- amorphous 94In2O3–6B2O3 (mol%): ML-r²SCAN+rVV10 (remark: a learned potential made the glass) Young's modulus E 107 GPa
- (01-11)-oriented V2MnRaLi2O8 surface [P-3, #147]: ML-r²SCAN+U IP 4.91 eV
- NiRbCl3 [P6_3/mmc, #194]: ML-r²SCAN and r²SCAN+rVV10 electronic dielectric constant 3.08
- GaAlTmY3Sr2S11 [P-1, #2]: ML-r²SCAN and r²SCAN+rVV10 total (electronic + ionic) dielectric constant 12.7
- PtKRbF6 [P312, #149]: ML-HSE estimated energy band gap 5.16 eV
- TaSr2N3 [C2/c, #15], substitutional W on the Ta site (W_Ta): ML-r²SCAN with HSE06 band edges (remark: further charges may be stable) ε(+1/0) − E_v 2.68 eV
- (100)-oriented PdY2Ge surface [Fm-3m, #225]: ML-r²SCAN surface energy per unit area 1.20 J m-2
- a-HfO2–crystalline ScWN2 interface, interfacial oxygen 4.5 nm⁻²: ML-r²SCAN (remark: a learned potential made the glass; this method failed a lab check) effective work function 4.53 eV
- Y4Ru3Rh [C2]: ML-r²SCAN, quasi-harmonic to first order r²SCAN orientation-averaged coefficient of linear thermal expansion at 300 K 8.8 10⁻⁶/K
- HgLiRbF4 [P2_1/m, #11]: ML-r²SCAN (remark: without LO-TO splitting) highest optical phonon frequency at Γ 517 1/cm
- In3RbBr6 [P2_1/c, #14]: ML-r²SCAN+rVV10 hole mass 3.3 m_0
- RuTe3O9 [Cc, #9]: ML-r²SCAN electron band mass 3.4 m_0
- Ba2Ge3Si [R32, #155]: ML-r²SCAN ε_elec from r2SCAN 18.8
- film of Cr (110) on Sn-terminated SrSnO3 (010): ML-r²SCAN+rVV10 with HSE06 band edges n-type Schottky barrier 0.17 eV
- Sc2SiRuW4S6O9 [P2_1/m, #11]: ML-r²SCAN+rVV10 estimated energy band gap 0.99 eV
- Cu3Ti3LaSr2O14 [Fmm2, #42]: ML-HSE estimated energy band gap 1.82 eV
- Ag2TlSc2RbPo4At4 [C2/c, #15]: ML-r²SCAN total (electronic + ionic) dielectric constant 18.4
- LaAl0.5Lu0.5O3/BaTiO3 heterostructure, strained to PbZr0.75Sn0.25O3 (001): an ML model of a dielectric-dependent hybrid + spin-orbit coupling (remark: this method failed a lab check) VBO (LaAl0.5Lu0.5O3 − BaTiO3) -0.12 eV
- amorphous 83In2O3–17La2O3 (mol%): ML-r²SCAN with HSE06's shift (remark: a learned potential made the glass; this method failed a lab check) estimated optical band gap E_g from the Tauc plot 2.42 eV
- FeSO4Au [C2/c, #15]: ML-r²SCAN+U and HSE06 electronic dielectric constant 4.16
- KAs (010)/InAs (110), coincidence cell 2: ML-r²SCAN+rVV10 (remark: this method failed a lab check) W_sep 0.45 J m-2
- a-TiZrO4/3C-SiC gate stack: ML-r²SCAN with hybrid band edges (remark: a learned potential made the glass; this method failed a lab check) CBO (TiZrO4 − 3C-SiC) 1.15 eV
- Bi2CoPdO5 [P2/m]: ML-r²SCAN+U and HSE06 electronic dielectric constant 6.75
- Al0.8125Ga0.1875As0.0625Sb0.9375/GaSb heterostructure, strained to ZnS0.125Te0.875 (110): ML-HSE06 + spin-orbit coupling (remark: this method failed a lab check) VBO (Al0.8125Ga0.1875As0.0625Sb0.9375 − GaSb) -0.40 eV